Estimated by a model fitted to DFT

Cu(100)/CaGeN₂(001) interface | ML-predicted r²SCAN+rVV10 (remark: this method failed a lab check: work of separation) | work of separation per unit area: 1.9 J m⁻²
NiAl(110)/As₂Te₃(100) interface | ML-predicted r²SCAN+rVV10 (remark: this method failed a lab check: work of separation) | work of separation per unit area: 0.69 J m⁻²
ZrSiO₄(110)/Te(101̄0) interface | ML-predicted r²SCAN+rVV10 | work of separation per unit area: 0.26 J m⁻²
Al3Sc(111) on SnO2-ended BaSnO3(001) (cubic perovskite structure) | ML-predicted r²SCAN+rVV10 (remark: this method failed a lab check: a work of adhesion's change between two substrates) | interface separation energy: 2.19 J m⁻²